crystal; space group; case; functional; remark; result
AgCd2AlSe4; I-42m; Cd on Al's site, in the growth that favours it most; ML-r2SCAN+rVV10 with HSE06 band edges; further charges may be stable; formation energy for EF in the middle of the band gap 0.6 eV
ZnGeO3; R-3; Ga on Ge's site, in the growth that favours it most; ML-r2SCAN with HSE06 band edges; further charges may be stable; formation energy for EF in the middle of the band gap 1.0 eV
BaSi7N10; Pc; N-site Te (Te_N), at the defect's most favorable μ limit; ML-r2SCAN with HSE06 band edges; further charges may be stable; formation energy for EF in the middle of the band gap 4.5 eV
Sr2MgGeTe; P63/mmc; La on Sr's site, in the growth that favours it most; ML-r2SCAN with HSE06 band edges; further charges may be stable; formation energy for EF in the middle of the band gap 0.1 eV
SrTiN2; P4/nmm; antisite Ti on the N sublattice (Ti_N), at the defect's most favorable μ limit; ML-r2SCAN with HSE06 band edges; further charges may be stable; formation energy for EF in the middle of the band gap 2.4 eV
BiSiBO5; P31; B-site Be (Be_B); an ML model of the study of a defect (r2SCAN, against HSE06's band edges, with one trapped carrier's self-interaction removed); further charges may be stable; E_f(defect) at EF = (EV + EC)/2 for the most favorable chemical potentials -0.4 eV
Ba6CaNi2W3O18; I4/m; O-site Cl (Cl_O), at the defect's most favorable μ limit; ML-r2SCAN with HSE06 band edges; further charges may be stable; formation energy for EF in the middle of the band gap 1.4 eV
CaAlO(BO3); Ccc2; interstitial H (H_i), at the defect's most favorable μ limit; ML-r2SCAN with HSE06 band edges; further charges may be stable; formation energy for EF in the middle of the band gap 1.2 eV
alpha-BiTaO4; -; interstitial H (H_i); an ML model of the study of a defect (r2SCAN, against HSE06's band edges); further charges may be stable; E_f(defect) at EF = (EV + EC)/2 for the most favorable chemical potentials 0.2 eV
La2BeS4; Pnma; La vacancy defect (Vac_La), at the defect's most favorable μ limit; ML-r2SCAN with HSE06 band edges; further charges may be stable; formation energy for EF in the middle of the band gap 1.8 eV
Sr3Ga2O6; I4/mmm; interstitial H (H_i), at the defect's most favorable μ limit; ML-r2SCAN with HSE06 band edges; further charges may be stable; formation energy for EF in the middle of the band gap 0.5 eV
CsNaTe; P4/nmm; Te-site N (N_Te), at the defect's most favorable μ limit; ML-r2SCAN+rVV10 with HSE06 band edges; further charges may be stable; formation energy for EF in the middle of the band gap 2.8 eV
BaP10; Cmc21; interstitial Zn (Zn_i), at the defect's most favorable μ limit; ML-r2SCAN with HSE06 band edges; further charges may be stable; formation energy for EF in the middle of the band gap 1.4 eV
YScS3; Pnma; Sc-site Mg (Mg_Sc); an ML model of the study of a defect (r2SCAN, against HSE06's band edges, with one trapped carrier's self-interaction removed); further charges may be stable; E_f(defect) at EF = (EV + EC)/2 for the most favorable chemical potentials 0.1 eV
monoclinic Ag₂HgSnTe₃S; Cm; Ho substituting for Ag, at the allowed chemical potentials that minimize its formation energy; ML-r2SCAN+rVV10 with HSE06 band edges; further charges may be stable; formation energy for EF in the middle of the band gap 2.3 eV
As2Te2Se; R-3m; interstitial Pd (Pd_i); an ML model of the study of a defect (r2SCAN+rVV10, against HSE06's band edges); further charges may be stable; E_f(defect) at EF = (EV + EC)/2 for the most favorable chemical potentials 1.2 eV
Cu2ZnSiTe2Se2; C2; Sb on Se's site; an ML model of the study of a defect (r2SCAN, against HSE06's band edges); further charges may be stable; E_f(defect) at EF = (EV + EC)/2 for the most favorable chemical potentials 1.0 eV
ZnSnP2; I-42d; Zn-site Au (Au_Zn), at the defect's most favorable μ limit; ML-r2SCAN with HSE06 band edges; further charges may be stable; formation energy for EF in the middle of the band gap 0.9 eV
CdGeAs2; I-42d; Ge-site Sb (Sb_Ge), at the defect's most favorable μ limit; ML-r2SCAN+rVV10 with HSE06 band edges; further charges may be stable; formation energy for EF in the middle of the band gap 0.5 eV
Sr3Ga4O9; P-1; interstitial H; an ML model of the study of a defect (r2SCAN, against HSE06's band edges, with one trapped carrier's self-interaction removed); further charges may be stable; E_f(defect) at EF = (EV + EC)/2 for the most favorable chemical potentials 0.1 eV
Sr2InTaO6; C2/m; Ta-site Rh (Rh_Ta), at the defect's most favorable μ limit; ML-r2SCAN with HSE06 band edges; further charges may be stable; formation energy for EF in the middle of the band gap -0.1 eV
Ag3AsS4; Pmn21; S-site N (N_S), at the defect's most favorable μ limit; ML-r2SCAN with HSE06 band edges; further charges may be stable; formation energy for EF in the middle of the band gap 3.4 eV
Na3Al2As3; P21/m; Te on As's site, in the growth that favours it most; ML-r2SCAN+rVV10 with HSE06 band edges; further charges may be stable; formation energy for EF in the middle of the band gap 1.0 eV
CaZnSe2; P3m1; La on Ca's site, in the growth that favours it most; ML-r2SCAN with HSE06 band edges; further charges may be stable; formation energy for EF in the middle of the band gap -0.3 eV